Estimated by a model fitted to DFT

tetragonal rutile tin(IV) oxide, nearest-neighbor Mg_Sn–H_i pair by ML-HSE06 (remark: shallow levels aren't counted) => Ec − ε(0/1+) 2.19 eV
alpha-aluminum(III) oxide [R-3c], nearest-neighbor N_O–P_O pair by ML-predicted HSE06 (remark: shallow levels aren't counted) => Ec − ε(2-/1-) 3.77 eV
GaAs (gallium monoarsenide), nearest-neighbor I_As–H_i pair by ML-estimated HSE06 (remark: shallow levels aren't counted) => Ec − ε(1+/3+) 1.34 eV
cubic yttrium sesquioxide [Ia-3], nearest-neighbor C_Y–Hf_Y pair by ML-estimated HSE06 (remark: shallow levels aren't counted) => Ec − ε(2-/0) 1.26 eV
hexagonal lanthanum sesquioxide [P-3m1], nearest-neighbor C_O–Ta_La pair by ML-HSE06 (remark: shallow levels aren't counted) => Ec − ε(4+/6+) 2.79 eV
monoclinic hafnium(IV) oxide, nearest-neighbor Sc_Hf–Mn_i pair by estimated HSE06 (remark: shallow levels aren't counted) => Ec − ε(2-/1-) 0.99 eV
4H-carborundum, nearest-neighbor Al_Si–Al_Si pair by ML-predicted HSE06 (remark: shallow levels aren't counted) => Ec − ε(2-/1-) 2.31 eV